Rough figures, taken from calculations and perturbed at random

Calculations on a vacancy of O next to a vacancy of Sc in cubic Sc2O3 (Ia-3) with approximate hybrid DFT (HSE06) (remark: the host may rearrange around v_O–v_Sc(+2)) yield a trap level Et − Ev (2+/-) of 1.65 eV. Calculations on silicon incorporated on the gallium sublattice adjacent to magnesium incorporated on the gallium sublattice in beta-Ga2O3 (C2/m, No. 12) with approximate hybrid DFT (HSE06) yield a trap level Et − Ev (+/0) of 0.62 eV.